Machine-learning estimates, not calculations

Compound & Functional & Work of interfacial separation [J m⁻²] \\
\hline
film of hexagonal Pt$_2$Si$_3$(0001) on cubic TiW(111) [bcc (111)] & ML-estimated r²SCAN+rVV10 & 4.89 \\